Machine-learning estimates, not calculations

P3221 SiO2(01-11) on Fm-3m Rb2O(111)
functional: surrogate r²SCAN+rVV10
work of separation: 0.84 J/m²

copper(110) [Fm-3m]/TmIn3(111) [Pm-3m] interface
functional: surrogate r²SCAN+rVV10
work of separation: 2.46 J/m²

Cmcm CaAg(001) on Pm-3m ScAl3(111)
functional: surrogate r²SCAN+rVV10
work of separation: 1.69 J/m²

LuMg(110) [Pm-3m]/gadolinium orthogallate (110) [Pnma] interface
functional: surrogate r²SCAN+rVV10
remark: this method failed a lab check: work of separation
work of separation: 2.43 J/m²